Neural-network predictions for possibly hypothetical materials

[ML-r2SCAN with HSE06's shift] amorphous Mg37P35Ta28 oxide (remark: a learned potential made the glass; this method failed a lab check): estimated Tauc gap = 5.24 eV
[ML-r2SCAN] Li23AuHf12O36 (space group C2): shear modulus = 59 GPa